crystal  theory  work of separation without relaxation [J m⁻²]
single-layer GeS in contact with HfTe2  ML-r2SCAN+rVV10  0.27